Predictions of a model fitted to DFT for real and hypothetical materials.

ML-r2SCAN+U run on Ra2FePaO6(100) (space group No. 225), from the bulk band edges finished: electron affinity = 1.50 eV
ML-r2SCAN with HSE06 band edges run on Ag2SeO4 (space group Fd-3m), Cl on O's site (remark: further charges may be stable) finished: (1+/0) defect level below the bottom of the conduction band = 0.97 eV